# Surrogate-model predictions for real and hypothetical materials (not first-principles results)

With ML-r²SCAN+rVV10, we obtain for P-6m2 MoC(10-10) on P4mm PbTiO3(100) (remark: this method failed a lab check) an ideal work of separation (W_sep) of 1.26 J/m².
With ML-HSE06 hybrid DFT, we obtain for the (100) surface of SnVF6 [C2/m] (from the bulk band edges) an ionisation energy of 6.50 eV.
With ML-r²SCAN+rVV10, we obtain for P2_13 RuSi(100) with a Pm-3m BaNbO3(100) overlayer (remark: this method failed a lab check) an ideal work of separation (W_sep) of 2.40 J/m².
With ML-r²SCAN+rVV10, we obtain for orthorhombic AlZr4BaSe6S6 [Fmm2, no. 42] an estimated band gap of 0.00 eV.
Calculations on Cd migration by the vacancy mechanism in SrCaCdS2O10 [I-4] (charge: 2, path: the easiest) with ML-HSE06 on a learned potential's paths yield an E_mig of 1.66 eV.
Calculations on the (102) facet of monoclinic RhPd3CoMn2 [Pc, no. 7] with ML-r2SCAN meta-GGA yield an E_surf of 1.77 J/m².
Calculations on Pnnm Ti2Se(100) with a C2/m In2Ge2O7(110) overlayer with ML-r²SCAN+rVV10 (remark: this method failed a lab check) yield an ideal work of separation (W_sep) of 3.13 J/m².
With an ML model of the study of a defect (r²SCAN, against HSE06's band edges), we obtain for Pd_In in cubic AlIn3As4 [P-43m, no. 215] (remark: further charges may be stable) a defect formation energy at mid-gap under the most favorable growth conditions of 2.24 eV.
Calculations on the (001) facet of monoclinic Au2NbTi2B4 [P2_1/m, no. 11] with ML-r2SCAN meta-GGA yield a workfunction of 4.47 eV.
Calculations on hexagonal Pt2AuZr6 [P-62m, no. 189] with ML-r2SCAN meta-GGA yield a bulk elastic modulus of 135 GPa.
With ML-HSE06 hybrid DFT, we obtain for KTbP4O12 [C2/c] an ε∞ of 2.49.
With ML-HSEsol, we obtain for rhombohedral AuInCl2 [R-3m, no. 166] a static dielectric constant of 7.0.